| compound | symmetry | theory | remark | result |
|---|---|---|---|---|
| orthorhombic C13H18N4O2S | Pmma, No. 51 | ML-r²SCAN+rVV10 | - | CBM effective mass 5.1 mₑ |
| monoclinic Ta2W2C3 | C2/m, No. 12 | ML-r2SCAN meta-GGA | - | resistivity ρ at 300 K 36.7 micro-ohm cm |
| monoclinic RbNaLiTlF6 | P2_1/c, No. 14 | ML-r2SCAN meta-GGA | - | E_f -2.63 eV per atom |
| monoclinic CaZnZrO4·H2O | Cc, No. 9 | ML-r2SCAN meta-GGA | without LO-TO splitting | top zone-centre optical mode 3495 cm⁻¹ |